strontium palladium aluminum silicide (Sr₂Pd₃Al₄Si) (space group P4̄m2, #115) by ML-DFT-r2SCAN -> ε″ (interband, 1 eV) 34
yttrium nickel germanide (YNi₄Ge₂) (space group Pnma, #62) by ML-DFT-r2SCAN -> ε″ (interband, 1 eV) 38
BaMgNGe2 (space group I-4m2) by ML-DFT-r2SCAN -> ε″ (interband, 1 eV) 6
yttrium bismuth germanide (YBi₄Ge₂) (space group Cmmm, #65) by ML-DFT-r2SCAN -> ε″ (interband, 1 eV) 59
Ni4RuAl5 (space group P-4m2) by ML-DFT-r2SCAN -> ε″ (interband, 1 eV) 24
SrMgAl₄Cu₃Sn (space group Cc, #9) by ML-DFT-r2SCAN -> ε″ (interband, 1 eV) 33
NiCuAuSn (space group F-43m) by ML-DFT-r2SCAN -> ε″ (interband, 1 eV) 6
LaFeTiPd2 (space group P3) by ML-DFT-r2SCAN -> ε″ (interband, 1 eV) 38
La2Mg (space group I4/mmm) by ML-DFT-r2SCAN -> ε″ (interband, 1 eV) 40
Y2TaTi3Ge7 (space group P6/mmm) by ML-DFT-r2SCAN -> ε″ (interband, 1 eV) 32
La₄Au₃Sn intermetallic (space group I4/mmm, #139) by ML-DFT-r2SCAN -> ε″ (interband, 1 eV) 34
Zn₂FeAg₆Au₁₂ intermetallic (space group I4/mmm, #139) by ML-DFT-r2SCAN -> ε″ (interband, 1 eV) 42
N₄PtAu (space group P4/mmm, #123) by ML-DFT-r2SCAN -> ε″ (interband, 1 eV) 10
gadolinium iridium telluride (Gd₃Ir₂Te) (space group Pmn2₁, #31) by ML-DFT-r2SCAN -> ε″ (interband, 1 eV) 21
Cu₂Te₂Se₅ (space group C2/m, #12) by ML-r2SCAN+rVV10 -> ε″ (interband, 1 eV) 21
Ag₂MnSbSe₄ (space group Pmn2₁, #31) by ML-r2SCAN+rVV10 -> ε″ (interband, 1 eV) 5.2